Machine-learning estimates, not calculations

ML-r2SCAN+rVV10 gives I4mm BaSrTi2O6(110) [perovskite (100)] on P63/mmc CuScO2(11-20) a work of separation of 1.6 J/m².

ML-r2SCAN+rVV10 gives Im-3m Cr(100) on Fd-3m ScNi2(111) a work of separation of 3.83 J/m².

ML-r2SCAN+rVV10 gives a Ru<sub>2</sub>Si (100)/Ir (100) junction a work of separation of 5.68 J/m².

ML-r2SCAN+rVV10 gives a CsCuO (100)/Y<sub>2</sub>Ti<sub>2</sub>O<sub>7</sub> (100) junction a work of separation of 0.99 J/m².